- La2Si2O7 in C2/m, C on O's site: ML-HSE06 hybrid DFT (remark: further charges may be stable) transition level above valence band (+1/0) 2.88 eV
- ordered In₀.₇₅Al₀.₂₅P in P4̄3m, point defect Mg_In: ML-DD-RSH-CAM (remark: further charges may be stable) transition level above valence band (+1/0) 0.01 eV
- AgCd2AlO4 in I-42m, Pd on Cd's site: ML-DD-RSH-CAM (remark: further charges may be stable) transition level above valence band (+1/0) 1.15 eV
- Nd₃P₅Rh₂Se₅ in Pnma, point defect V_Se: ML-DD-RSH-CAM (remark: further charges may be stable; 4f levels left out) transition level above valence band (+1/0) 0.64 eV
- Y₄Ti₃O₁₂ in P1̄, point defect Ti_Y: ML-HSE06 hybrid DFT (remark: further charges may be stable) transition level above valence band (+1/0) 3.67 eV
- BaS3 in P-421m, Cl on S's site: ML-DD-RSH-CAM (remark: further charges may be stable) transition level above valence band (+1/0) 0.73 eV
- SrCd₂O₂Cl₂ in P2₁/c, point defect Cd_Sr: ML-r²SCAN with HSE06 band edges (remark: further charges may be stable) transition level above valence band (+1/0) 0.66 eV
- Hf₂TiS₆ in C2/m, point defect Al_Hf: ML-r²SCAN+rVV10 with HSE06 band edges (remark: further charges may be stable) transition level above valence band (+1/0) 0.13 eV
- Bi₆HfSe₈(VSe₄)₂ in C2, point defect Hf_Bi: ML-DD-RSH-CAM (remark: further charges may be stable) transition level above valence band (+1/0) 0.73 eV
- ScAlCO in P6₃mc, point defect Zr_Sc: ML-HSE06 hybrid DFT (remark: further charges may be stable) transition level above valence band (+1/0) 1.99 eV
- SrAs₂ in Cc, point defect S_As: ML-HSE06 hybrid DFT (remark: further charges may be stable) transition level above valence band (+1/0) 0.69 eV
- SrMg2N2 in P-3m1, Ga on N's site: ML-HSE06 hybrid DFT (remark: further charges may be stable) transition level above valence band (+1/0) 1.55 eV